Estimates, from a fitted model

Columns: ML-estimated index of refraction; ML-estimated bulk modulus B [GPa]; ML-estimated linear thermal expansion coefficient [10⁻⁶/K]; ML-estimated Debye temperature [K]; ML-estimated average atomic volume [Å³]
CsBC4O8 = 1.58 21.3 27 280 13.7
Rb2KAl3F12 = 1.38 52 19 417 13.9
Cs₂Mg₂(SO₄)₃ = 1.55 37.0 21 341 15.2
Zn₂O = 2.52 79 15 291 14.0
Rb₂Mg₂(SeO₄)₃ = 1.60 40.2 20 330 15.1
PbFeF₅ = 1.73 40.0 16 262 14.2
BF₂KO₃Zn₂ = 1.51 34.6 17 309 14.7
KB3O5 = 1.53 35.6 20 451 11.8